The numbers that follow are not calculations or measurements: all are machine-learned estimates of what the specified method would give. Some random noise has been added.

Surrogate HSE06 predicts the pair binding strength (energy by which the neutral pair lies below its separate neutral constituents) for Pd substituting for Sc directly beside substitutional F on the O site in bixbyite Sc2O3 to be 1.5 eV.
Evaluating the binding energy (cost of moving the two defects far apart, all species neutral) for Br substituting for O paired with Mg occupying one Ge site at nearest-neighbour distance in rutile GeO2 with surrogate HSE06 gives about 4.2 eV.
With the surrogate HSE06 functional, the association energy (energy released on pairing, with all species neutral) for interstitial Na adjacent to a single Cu atom replacing Sn in rutile SnO2 works out to 2.9 eV.
Note on one Cl atom in place of a host O atom and Si on the O sublattice on neighbouring sites in bixbyite Y2O3: binding energy (energy released when two neutral defects form a neutral pair) with surrogate HSE06 is about 2.82 eV.
Within the surrogate HSE06 approximation, the defect binding energy (pair and separate parts all uncharged, positive means bound) for a defect pair in Si3N4 with an extra Li atom between lattice sites next to Se on the N sublattice takes the value about 0.29 eV.
We report the surrogate HSE06 association energy (energy released on pairing, with all species neutral) for interstitial N with an extra Al atom between lattice sites as its nearest neighbour in polar orthorhombic HfO2 as 4.1 eV.
We consider S on the N sublattice and an interstitial Zr atom in adjacent positions in the β-Si3N4 lattice (remark: all defects neutral), for which the surrogate HSE06 binding energy is 0.4 eV.
In the case of an extra N atom between lattice sites adjacent to a single Cr atom replacing Sc in Sc2O3 (Ia-3), the neutral-pair binding energy (positive when the pair is more stable than its separate neutral parts) from surrogate HSE06 is 1.6 eV.
For the first-neighbour pair formed by an adsorbed F atom and an empty Se lattice site in monolayer WSe2 (remark: all defects neutral), surrogate HSE06 gives the binding energy as about 3.8 eV.
The surrogate HSE06 result for the pairwise binding energy of substitutional Si on the As site and F on the As sublattice on neighbouring sites in AlAs (F-43m) (remark: all defects neutral) is about 2.0 eV.
The predicted neutral-state binding energy for a pair of adjacent defects in cuprite Cu2O comprising Sc on the Cu sublattice and substitutional Ga on the Cu site, using surrogate HSE06, is about 1.4 eV.
If you need the neutral-pair binding energy for the O monovacancy paired with substitutional Nb on the Ga site at nearest-neighbour distance in β-Ga2O3, surrogate HSE06 gives about -0.72 eV.
In this work, the defect-defect binding energy for substitutional Fe on the Zn site with the H_i defect as its nearest neighbour in ZnS (remark: all defects neutral) at the surrogate HSE06 level is about 2.2 eV.
With surrogate HSE06, the defect-pair binding energy for a complex of an interstitial Ru atom and the Zr-on-Cu substitution at nearest-neighbour separation in Cu2O (remark: all defects neutral) is 1.97 eV.
The table lists the surrogate HSE06 pair dissociation energy (energy needed to split the neutral pair into isolated neutral defects) for one W atom in place of a host Ge atom and an empty O lattice site in adjacent positions in the rutile GeO2 lattice as 1.0 eV.
